crystal	space group	case	method	remark	result
β-(Al0.75In0.25)2O3–β-Al0.75In0.25GaO3 heterointerface, pseudomorphic on β-Ga2O3(−201)	-	-	an ML model of a dielectric-dependent hybrid + spin-orbit coupling	this method failed a lab check	hole barrier from the first layer into the second -0.10 eV
selenium (Se)	I4/mmm, tetragonal	dilute W solute	ML-r²SCAN	-	heat of solution from its element 0.23 eV
SrZr0.5Ti0.5O3/PbTiO3 on Sr0.5Pb0.5Sn0.25Ti0.75O3(001)	-	-	an ML model of a dielectric-dependent hybrid + spin-orbit coupling	this method failed a lab check	hole barrier from the first layer into the second -1.36 eV
MnAlCrO4 spinel	Imma, orthorhombic	-	ML-r²SCAN+U	-	energy of formation -2.68 eV/atom
Hf2Al17Fe6Pt14	C2/m, monoclinic	-	ML-HSE	-	estimated band gap 0.00 eV
Ce(111) coating on ZrSiO4(100)	-	-	ML-r²SCAN+rVV10	this method failed a lab check	work of separation 1.43 J/m²
CuPt3S6	P6322	(0001) surface	ML-r²SCAN	-	surface energy 0.39 J/m2
amorphous Sr0.79Y0.21O0.474N0.421	-	-	ML-r²SCAN	a learned potential made the glass	static dielectric constant 16.7
(1 0 0) SrV4Te9 surface	P2/c, monoclinic	from the bulk band edges	ML-HSE	-	ionization energy 4.75 eV
TiAl(001) on a LaN(100) substrate	-	-	ML-r²SCAN+rVV10 with HSE06 band edges	this method failed a lab check	electron barrier -0.52 eV
Cs2CeInBr6	R-3	-	ML-HSE	-	estimated band gap 3.85 eV
BaFe2O3	Immm	(010) surface	ML-RPBE	-	adsorption energy of H by RPBE 0.00 eV
tin diiodide (SnI2)	P-1, triclinic	-	ML-r²SCAN and r²SCAN+rVV10	-	static permittivity 27.8
zinc telluride (ZnTe)	F-43m, cubic	Te diffusing interstitially, ion charge: 2, path: the easiest	ML-HSE06 on a learned potential's paths	-	migration barrier 0.11 eV
Rb2Sr2(PtO3)3	Pm	-	ML-r²SCAN	-	electronic permittivity 4.93
amorphous SiO2/HfO2 with a mixed-oxide dipole layer (75% Mo, 25% B)	-	-	ML-r²SCAN	a learned potential made the glass; this method failed a lab check; the HfO2 is largely crystalline	threshold shift -0.229 V